Calculated results with some random noise added

θ-Al$_2$O$_3$, diffusion of interstitial Hf, 4+ charge state; approximate r2SCAN meta-GGA (remark: The lowest form distorts the whole of the smaller supercell, so paths through it had only the larger one's lighter search; In r2SCAN a form with the displaced host atom further from the guest, or the host further rearranged, lies up to 0.3 eV below the lowest compact form); migration energy along [0 1 0] 2.11 eV
ZrSiO4 (space group I41/amd), Ge migration by the interstitial mechanism, zircon-type, charge +4; approximate r2SCAN meta-GGA (remark: r2SCAN's barrier changed by +0.51 eV from the smaller supercell to the larger, so it may not be converged in the cell's size); migration energy along [0 0 1] 1.14 eV
wurtzite ZnO, migration of the Cd$_\text{Zn}$–Va$_\text{Zn}$ pair, 2- charge state; approximate r2SCAN meta-GGA; energy barrier for three-dimensional migration 1.12 eV
zinc-blende BAs, diffusion of interstitial Ag, 1+ charge state; approximate r2SCAN meta-GGA; energy barrier for three-dimensional migration 1.21 eV